Rough figures, taken from calculations and perturbed at random.

Estimated pair binding energy (energy cost of separating the pair) for Si_Ga⁺ + Sn_In⁺ -> (Si_Ga-Sn_In)²⁺ for a defect pair of silicon on the gallium site and tin on the indium site in GaInO4Zn (P2/m, ordered alloy) (approximate HSE06): -0.91 eV.
Our approximate HSE06 estimate of the pair binding energy (energy cost of separating the pair) for EF = Ev + Eg/2 for a defect pair of aluminum on the indium site and zinc on the indium site in cubic In2O3 is -0.20 eV.
With exchange and correlation described by approximate PBE0, the pair binding energy (energy cost of separating the pair) for N_O⁻ + H_i⁺ -> (N_O-H_i)⁰ for a defect pair of nitrogen on the oxygen site and hydrogen at an interstitial site in hexagonal La2O3 (P-3m1) is 1.71 eV.
Within the approximate r2SCAN approximation, the pair binding energy (energy cost of separating the pair) for Na_Cu⁰ + Na_Cu⁰ -> (Na_Cu-Na_Cu)⁰ for Na on Cu's site next to Na on Cu's site in Cu2O (Pn-3m) takes the value about 0.05 eV.
The pair binding energy (energy cost of separating the pair) for n-type limit, EF = Ec that approximate HSE06 assigns to a defect pair of beryllium on the aluminum site and oxygen on the arsenic site in AlAs is about -0.52 eV.
